Estimates, from a fitted model

For each compound: ML-estimated formation enthalpy [eV/atom]; ML-estimated shear modulus μ [GPa]; ML-estimated thermal conductivity [W/(m K)]
NbTe3: -0.43, 24.0, 8.8
KRb5LaErCl12: -2.4, 7.9, 0.69
Na3AlB2O6: -2.7, 31.6, 2.08
hexagonal PIr3 (P63/mmc): -0.30, 119, 19.9
CaAlHfTe4F: -1.5, 19.9, 0.98
SnBrF5: -1.9, 11.5, 1.41
Zn3GeF10: -2.6, 33.4, 2.51
K3Nd4F15: -4.1, 30.1, 2.93
Ba2ReO4: -2.6, 57, 3.52
CaBe13: -0.07, 102, 55
CuH2S2: -0.22, 14.6, 3.46
Sn0.95Si0.05Se: -0.44, 17.7, 1.15
CuC2NCl2.4Br0.6: -0.15, 6.1, 1.12
Cs2KErF6: -3.6, 16.5, 1.13
Cs5Te3: -1.2, 6.2, 0.66
TbYbO3: -3.8, 74, 3.38
Ni3Al2: -0.55, 73, 36.5
CdGe2: 0.08, 23.2, 20.6
CeAl4: -0.39, 44.3, 21.9
Sm2SN4: -1.2, 50, 4.85
K3Ca6WN7: -0.9, 30.8, 2.23
LaAl1.26Pd0.74: -0.77, 31.2, 9.3
PdTl: -0.29, 27.4, 41.7
Si3Sc2.6In0.4O10.5: -3.4, 75, 6.1